Values estimated by a neural network (not calculations).

Calculations on amorphous Si83B14Sc3 oxide with ML-r2SCAN+rVV10 (remark: a learned potential made the glass) yield a density (d) of 2.2 g cm⁻³. Calculations on non-crystalline Ge0.69Ba0.24Y0.07Ox with ML-r2SCAN+rVV10 (remark: a learned potential made the glass) yield a density (d) of 4.6 g cm⁻³. Calculations on non-crystalline Ge–Sb–Te–Se (25 at.% Ge, 20 at.% Sb, 20 at.% Te and 35 at.% Se) with ML-r2SCAN+rVV10 (remark: a learned potential made the glass) yield a density (d) of 5.2 g cm⁻³. Calculations on non-crystalline Al0.56Hf0.31Si0.13Ox with ML-r2SCAN+rVV10 (remark: a learned potential made the glass) yield a density (d) of 5.4 g cm⁻³.